Likewise, HfI2 (hafnium iodide) [P6_3/mmc] possesses an ML-estimated Debye temperature of 190 K.
Likewise, AsNiO4Rb possesses an ML-estimated Debye temperature of 350 K.
Likewise, HoAl2Cu5 intermetallic possesses an ML-estimated Debye temperature of 320 K.
Likewise, Cd0.2In2.16Ga0.24Ag0.4Te4 possesses an ML-estimated Debye temperature of 180 K.
Likewise, RbLuTe2O8 possesses an ML-estimated Debye temperature of 280 K.
Likewise, Bi14Pt3 intermetallic possesses an ML-estimated Debye temperature of 95 K.
Likewise, BiAu2Pb possesses an ML-estimated Debye temperature of 120 K.
Likewise, Zr2AlN (zirconium aluminum nitride) possesses an ML-estimated Debye temperature of 550 K.
Likewise, LuAg2Ge (lutetium silver germanide) possesses an ML-estimated Debye temperature of 210 K.
Likewise, NbAlCu2 intermetallic possesses an ML-estimated Debye temperature of 310 K.
Likewise, Nb2CrC (niobium chromium carbide) possesses an ML-estimated Debye temperature of 450 K.